Approximate values from a learned model:

Nb6InNiSbAu5 (Pm-3)
functional: ML-DFT-r2SCAN
stiffness coefficient c12: 127 GPa

La2Ni4CuGe3 (P-4m2)
functional: ML-DFT-r2SCAN
stiffness coefficient c12: 63 GPa

Nb3Se2Pd (P4/mmm)
functional: ML-DFT-r2SCAN
stiffness coefficient c12: 86 GPa

RuMgZn (P63/mmc)
functional: ML-DFT-r2SCAN
stiffness coefficient c12: 110 GPa

Sr2CrPt3Te4 (P-4m2)
functional: ML-DFT-r2SCAN
stiffness coefficient c12: 59 GPa

Ba3Rh4In2 (C2/m)
functional: ML-DFT-r2SCAN
stiffness coefficient c12: 42 GPa

Ca2AgPb2F10 (P21212)
functional: ML-DFT-r2SCAN
stiffness coefficient c12: 49 GPa

HfVCuGe4P (P63/m)
functional: ML-DFT-r2SCAN
stiffness coefficient c12: 73 GPa

Li4TiF7 (Imm2)
functional: ML-DFT-r2SCAN
stiffness coefficient c12: 33 GPa

Ir3Zn2 (R-3m)
functional: ML-DFT-r2SCAN
stiffness coefficient c12: 170 GPa

Zn3Ti2N5 (Cmc21)
functional: ML-DFT-r2SCAN
stiffness coefficient c12: 127 GPa

K2Au(IO3)5 (Pnna)
functional: ML-DFT-r2SCAN
stiffness coefficient c12: 16 GPa

Al15In2Co3Sn6Rh12 (P3m1)
functional: ML-DFT-r2SCAN
stiffness coefficient c12: 101 GPa

Cd5TeS4 (R3m)
functional: ML-r2SCAN+rVV10 and r2SCAN
stiffness coefficient c12: 46 GPa

KRbErLuS4 (P21/c)
functional: ML-r2SCAN+rVV10
stiffness coefficient c12: 25 GPa

La4Co2Ni (I-42d)
functional: ML-DFT-r2SCAN
stiffness coefficient c12: 36 GPa

Y5InPb3 (P63/mcm)
functional: ML-DFT-r2SCAN
stiffness coefficient c12: 44 GPa

Ca9Sb3H14C6N7 (Cc)
functional: ML-r2SCAN+rVV10
stiffness coefficient c12: 23 GPa

Ba5Ga3Ni6SnP12 (P-3m1)
functional: ML-DFT-r2SCAN
stiffness coefficient c12: 53 GPa

Cs6Cr2O7 (P21/c)
functional: ML-r2SCAN+U
stiffness coefficient c12: 23 GPa

V8Ni3 (C2/m)
functional: ML-DFT-r2SCAN
stiffness coefficient c12: 154 GPa

WPt3 (C2/m)
functional: ML-DFT-r2SCAN
stiffness coefficient c12: 231 GPa

SeBi3 (Fmmm)
functional: ML-r2SCAN+rVV10
stiffness coefficient c12: 33 GPa

Mn3Zn2Ga (P-3m1)
functional: ML-DFT-r2SCAN
stiffness coefficient c12: 63 GPa